Estimates for ideal, clean interfaces

| Formula | Theory | Remark | W_sep [J m-2] |
|---|---|---|---|
| trigonal SiTe2(10-10) on top of tetragonal CuBS2(101) | ML-predicted r²SCAN+rVV10 | this method failed a lab check: work of separation | 0.6 |